Machine-learning estimates, not calculations

formula & space group & case & functional & remark & result \\
\hline
4H-SiC & - & complex of B at a C site and Ni replacing a C atom & ML-estimated HSE06 & shallow levels aren't counted & +2/+1 level, VBM-referenced 0.13 eV \\
wurtzite GaN & - & V_Ga defect directly beside the Sr_Ga substitutional defect & ML-estimated HSE06 & shallow levels aren't counted & energy of the +1/0 transition above the valence band top 0.93 eV \\
baddeleyite (ZrO2) & - & complex of barium substituting for zirconium and a Ge_Zr substitution & surrogate HSE06 & shallow levels aren't counted & -2/-4 level relative to the VBM 4.3 eV \\
beta-Si3N4 & - & P_N-Ti_Si complex & ML-HSE06 & shallow levels aren't counted & transition level above valence band (+1/0) 1.05 eV \\
tetragonal SrTiO3 & I4/mcm & interstitial K as a nearest neighbour of K on the Ti sublattice & surrogate HSE06 & shallow levels aren't counted & 0/-2 level relative to the VBM 1.41 eV \\
monoclinic HfO2 & - & Ba_Hf-La_Hf complex & surrogate HSE06 & shallow levels aren't counted & 0/-1 ionization level above the VBM 0.93 eV \\
bixbyite In2O3 & - & V_In-Ni_i complex & ML-HSE06 & shallow levels aren't counted & thermodynamic +1/-1 level above the valence band 1.19 eV \\
cubic diamond (C) & - & nearest-neighbor pair of Mg at a C site and a Bi atom occupying a C site & estimated HSE06 & shallow levels aren't counted & transition level for +1/0 relative to the VBM 2.99 eV \\
quartz-type GeO2 & - & complex of Cu substituting for Ge and a H_i interstitial & estimated HSE06 & shallow levels aren't counted & thermodynamic charge transition level (+1/0) from the valence band 0.71 eV \\
alpha-quartz SiO2 & P3221 & first-neighbour pair formed by a single Zn atom replacing Si and C substituting for Si & surrogate HSE06 & shallow levels aren't counted & -1/-2 ionization level above the VBM 3.2 eV \\
alpha-Al2O3 & - & Li on Al's site next to Li on Al's site & surrogate HSE06 & shallow levels aren't counted & -2/-3 ionization level above the VBM 2.25 eV \\
SiGe, ordered as zinc blende (the real alloy is random) & - & carbon substituting for germanium next to a sodium atom at an interstitial site & ML-estimated HSE06 & shallow levels aren't counted & ε(+1/-1) above the valence band maximum 0.99 eV \\
orthorhombic Si2N2O & - & Ca_Si substitution next to Ti at a Si site & ML-estimated HSE06 & shallow levels aren't counted & energy of the -2/-3 transition above the valence band top 5.89 eV \\
wurtzite AlN & - & Ga-on-Al substitution paired with K at an interstitial site at nearest-neighbour distance & ML-HSE06 & shallow levels aren't counted & +1/-1 charge-state transition energy above the VBM 5.2 eV \\
diamond cubic Si & Fd-3m & nearest-neighbor pair of an O_Si substitution and C on the Si site & ML-HSE06 & shallow levels aren't counted & (+1/0) level measured from the valence band maximum 0.44 eV \\
wurtzite ZnO & P63mc & P_Zn-V_O complex & ML-estimated HSE06 & shallow levels aren't counted & +5/+3 charge-state transition energy above the VBM 0.61 eV \\